Surrogate-model predictions

Pm-3m YPd3(100) on Fm-3m ErSb(100) | surrogate r²SCAN+rVV10 | ideal work of separation (W_sep) 2.4 J/m^2
hexagonal Hf(0001)/cubic RuAl(111) interface | surrogate r²SCAN+rVV10 | ideal work of separation (W_sep) 5.6 J/m^2
cubic TaN(100)/tetragonal TiAlN2(001) [rock salt (100)] interface | surrogate r²SCAN+rVV10 | ideal work of separation (W_sep) 1.8 J/m^2
WC-type MoP(10-11)/C40 TaGe2(10-11) interface | surrogate r²SCAN+rVV10 | ideal work of separation (W_sep) 2.9 J/m^2
tetragonal ZnGeAs2(100)/chalcopyrite CaGeN2(001) interface | surrogate r²SCAN+rVV10 | ideal work of separation (W_sep) 1.5 J/m^2
cubic LaRu2(110)/hexagonal CdSe(11-20) interface | surrogate r²SCAN+rVV10 (remark: this method failed a lab check: work of separation) | ideal work of separation (W_sep) 1.8 J/m^2
orthorhombic Nb2C(100)/cubic HfC(100) interface | surrogate r²SCAN+rVV10 | ideal work of separation (W_sep) 2.5 J/m^2
P21/c LaTaO4(001) on Cc Cu2SnS3(010) | surrogate r²SCAN+rVV10 | ideal work of separation (W_sep) 0.9 J/m^2